Rough figures, taken from calculations and perturbed at random

At the approximate HSE06 level, a lanthanum–magnesium defect pair (La_Hf–Mg_Hf) in m-hafnia (remark: the host may rearrange around La_Hf–Mg_Hf(+2); the host may rearrange around La_Hf(+2); the host may rearrange around Mg_Hf(+2)) shows a binding energy (positive if they attract) (Fermi level at the host's own trapped hole's level) of 0.25 eV.
At the approximate HSE06 level, Mg on Al's site next to Zn on Al's site in wurtzite AlN [P63mc] shows a binding energy (positive if they attract) (Mg_Al(0) + Zn_Al(0) → Mg_Al–Zn_Al(0)) of 0.11 eV.
According to approximate HSE06, Ga on Si's site next to a vacancy of Si in 4H-SiC [P63mc] (remark: Ga_Si–v_Si can rearrange into a lower defect; v_Si can rearrange into a lower defect) has a binding energy (positive if they attract) (Ga_Si(-1) + v_Si(-2) → Ga_Si–v_Si(-3)) of -0.68 eV.
According to approximate HSE06, a germanium–sulfur defect pair (Ge_Si–S_O) in α-quartz silica (remark: Ge_Si–S_O(+3) may not be converged; the host may rearrange around Ge_Si–S_O(+3); S_O(+2) may not be converged; the host may rearrange around S_O(+2)) has a binding energy (positive if they attract) (Fermi level at the valence band's top) of 1.38 eV.
At the approximate HSE06 level, a carbon–germanium defect pair (C_O–Ge_Ga) in monoclinic gallium(III) oxide shows a binding energy (positive if they attract) (C_O(-2) + Ge_Ga(+1) → C_O–Ge_Ga(-1)) of 1.72 eV.
At the approximate HSE06 level, As on N's site next to In on Ga's site in wurtzite GaN [P63mc] shows a binding energy (positive if they attract) (between neutral defects) of -0.07 eV.
According to approximate HSE06, a sodium–vacancy defect pair (Na_Ca–Vac_Ca) in fluorite calcium fluoride (remark: Na_Ca–v_Ca(-3) may not be converged) has a binding energy (positive if they attract) (Na_Ca(-1) + v_Ca(-2) → Na_Ca–v_Ca(-3)) of -1.13 eV.
At the approximate HSE06 level, a nitrogen–nitrogen defect pair (N_O–N_O) in HfSiO4 (hafnium silicate) [I41/amd] (remark: the host may rearrange around N_O–N_O(+3)) shows a binding energy (positive if they attract) (N_O(+1) + N_O(+2) → N_O–N_O(+3)) of 3.46 eV.
According to approximate HSE06, B on Ga's site next to Cu on Ga's site in zinc-blende GaAs [F-43m] has a binding energy (positive if they attract) (B_Ga(0) + Cu_Ga(-1) → B_Ga–Cu_Ga(-1)) of 0.01 eV.
At the approximate HSE06 level, an aluminum–niobium defect pair (Al_Ti–Nb_Ti) in rutile titanium dioxide [P42/mnm] (remark: sensitive to the host's soft mode) shows a binding energy (positive if they attract) (Al_Ti(-1) + Nb_Ti(0) → Al_Ti–Nb_Ti(-1)) of -0.06 eV.
At the approximate HSE06 level, a cadmium–oxygen defect pair (Cd_Ga–O_P) in zinc-blende gallium phosphide shows a binding energy (positive if they attract) (Cd_Ga(-1) + O_P(-1) → Cd_Ga–O_P(-2)) of 0.16 eV.
At the approximate HSE06 level, a nitrogen–niobium defect pair (N_Se–Nb_W) in 2H-tungsten diselenide [P63/mmc] shows a binding energy (positive if they attract) (N_Se(0) + Nb_W(-1) → N_Se–Nb_W(-1)) of -0.05 eV.
According to approximate HSE06, a boron–carbon defect pair (B_Si–C_N) in sinoite (disilicon dinitride oxide) (remark: B_Si–C_N(+2) has rearranged away from the named sites; the host may rearrange around B_Si–C_N(+2); B_Si–C_N can rearrange into a lower defect) has a binding energy (positive if they attract) (B_Si(+1) + C_N(+1) → B_Si–C_N(+2)) of 2.96 eV.
According to approximate HSE06, a vacancy of Sn next to a vacancy of Sn in alpha-SnO [P4/nmm] (remark: the host may rearrange around v_Sn–v_Sn(-2)) has a binding energy (positive if they attract) (Fermi level at the valence band's top) of 0 eV.
At the approximate HSE06 level, a fluorine–gallium defect pair (F_O–Ga_Zn) in zincite (zinc oxide) shows a binding energy (positive if they attract) (Fermi level at the conduction band's bottom) of -0.62 eV.